Estimates for ideal, clean interfaces

Task: estimate the ML-r²SCAN+rVV10 result for tetragonal silver indium sulfide (101) with a monoclinic niobium triselenide (101̄) overlayer (remark: this method failed a lab check: work of separation).
Answer: work of interfacial separation 0.36 J m⁻²

Q: What does ML-r²SCAN+rVV10 give for hexagonal molybdenum diselenide (0001) with a cubic lead selenide (111) overlayer?
A: The work of interfacial separation is 0.28 J m⁻².

Q: What does ML-r²SCAN+rVV10 give for hexagonal hafnium diboride (101̄1) with a titanium disilicide (001) [Fddd] overlayer?
A: The work of interfacial separation is 3.27 J m⁻².

Task: estimate the ML-r²SCAN+rVV10 result for cubic LaZn(100) with a tetragonal titanium trialuminide (101) overlayer.
Answer: work of interfacial separation 2.94 J m⁻²

Task: estimate the ML-r²SCAN+rVV10 result for Sb(0001) on NaF(001) (rock salt structure) (remark: this method failed a lab check: a work of adhesion's change between two substrates).
Answer: work of separation (WoS) 0.19 J m⁻²

Q: What does ML-r²SCAN+rVV10 give for cubic YAg(100) with a monoclinic zirconium tritelluride (101̄) overlayer?
A: The work of interfacial separation is 2.83 J m⁻².

Q: What does ML-r²SCAN+rVV10 give for rhombohedral SmSI(0001) with a cubic yttrium phosphide (100) overlayer (remark: this method failed a lab check: work of separation)?
A: The work of interfacial separation is 0.38 J m⁻².

Task: estimate the ML-r²SCAN+rVV10 result for cubic uranium trioxide (100) with a tetragonal CZTSe(001) overlayer.
Answer: work of interfacial separation 0.8 J m⁻²

Task: estimate the ML-r²SCAN+rVV10 result for Pm-3m KMgF3(100) on F-43m CdS(100).
Answer: work of interfacial separation 0.76 J m⁻²

Task: estimate the ML-r²SCAN+rVV10 result for tetragonal titanium trialuminide (001) with a monoclinic tantalum diarsenide (201̄) overlayer.
Answer: work of interfacial separation 2.9 J m⁻²

Task: estimate the ML-r²SCAN+rVV10 result for orthorhombic barium zinc fluoride (010) with a cubic cadmium sulfide (100) overlayer.
Answer: work of interfacial separation 0.49 J m⁻²

Task: estimate the ML-r²SCAN+rVV10 result for cubic LaPd₃(100) with a cubic thorium monophosphide (100) overlayer.
Answer: work of interfacial separation 2.99 J m⁻²

Q: What does ML-r²SCAN+rVV10 give for cubic Co₂MnSi(110) with a cubic indium monotelluride (111) overlayer?
A: The work of interfacial separation is 1.79 J m⁻².

Task: estimate the ML-r²SCAN+rVV10 result for orthorhombic ruthenium diantimonide (110) with a tetragonal Na₄OI₂(001) overlayer.
Answer: work of interfacial separation 0.25 J m⁻²

Task: estimate the ML-r²SCAN+rVV10 result for Pm-3m ScPd3(111) on P63/mmc Ti(0001).
Answer: work of interfacial separation 4.48 J m⁻²

Task: estimate the ML-r²SCAN+rVV10 result for Fm-3m PaN(111) on P63/mmc Ti(10-11).
Answer: work of interfacial separation 3.46 J m⁻²

Q: What does ML-r²SCAN+rVV10 give for Pnma Cr3C2(001) on Cmcm TiSi2(010)?
A: The work of interfacial separation is 4.47 J m⁻².

Task: estimate the ML-r²SCAN+rVV10 result for cubic tantalum nitride (100) with a cubic LaCd(100) overlayer.
Answer: work of interfacial separation 1.9 J m⁻²

Task: estimate the ML-r²SCAN+rVV10 result for scheelite-type calcium tungstate (001) with a bismuth(0001) overlayer (remark: this method failed a lab check: a work of adhesion's change between two substrates).
Answer: work of separation (WoS) 0.27 J m⁻²

Task: estimate the ML-r²SCAN+rVV10 result for monoclinic CaGa₄O₇(100) with a cubic magnesium stannide (111) overlayer.
Answer: work of interfacial separation 1.62 J m⁻²

Task: estimate the ML-r²SCAN+rVV10 result for cubic platinum(100) with a rhombohedral bismuth(0001) overlayer.
Answer: work of interfacial separation 2.54 J m⁻²

Task: estimate the ML-r²SCAN+rVV10 result for rhombohedral RbHoO₂(0001) with a cubic YZn(110) overlayer (remark: this method failed a lab check: work of separation).
Answer: work of interfacial separation 0.29 J m⁻²

Task: estimate the ML-r²SCAN+rVV10 result for orthorhombic BaAu₂P₄(111) with a hexagonal molybdenum phosphide (0001) overlayer (remark: this method failed a lab check: work of separation).
Answer: work of interfacial separation 3.09 J m⁻²

Task: estimate the ML-r²SCAN+rVV10 result for rhombohedral RbLuS₂(0001) with a hexagonal V₂GaC(0001) overlayer (remark: this method failed a lab check: work of separation).
Answer: work of interfacial separation 0.37 J m⁻²

Task: estimate the ML-r²SCAN+rVV10 result for P63/mmc AlTi4N3(0001) on Fm-3m Ca(110).
Answer: work of interfacial separation 1.93 J m⁻²

Task: estimate the ML-r²SCAN+rVV10 result for cubic yttrium dihydride (110) with a trigonal ditantalum nitride (101̄0) overlayer.
Answer: work of interfacial separation 2.62 J m⁻²

Q: What does ML-r²SCAN+rVV10 give for orthorhombic strontium hafnate (001) with a cubic potassium telluride (110) overlayer?
A: The work of interfacial separation is 0.77 J m⁻².

Task: estimate the ML-r²SCAN+rVV10 result for hexagonal silicon nitride (112̄0) with a trigonal titanium disulfide (0001) overlayer.
Answer: work of interfacial separation 0.88 J m⁻²

Task: estimate the ML-r²SCAN+rVV10 result for Pm-3m ScAl3(100) on R-3m LiCoO2(10-14) (remark: this method failed a lab check: work of separation).
Answer: work of interfacial separation 2.99 J m⁻²

Q: What does ML-r²SCAN+rVV10 give for trigonal zirconium diselenide (0001) with a hexagonal sodium arsenide (101̄0) overlayer?
A: The work of interfacial separation is 0.5 J m⁻².

Task: estimate the ML-r²SCAN+rVV10 result for I4/mmm NbPd3(001) on Fm-3m LaMg3(111).
Answer: work of interfacial separation 2.84 J m⁻²

Task: estimate the ML-r²SCAN+rVV10 result for monoclinic zirconium tritelluride (001) with a cubic YMg(100) overlayer.
Answer: work of interfacial separation 2.22 J m⁻²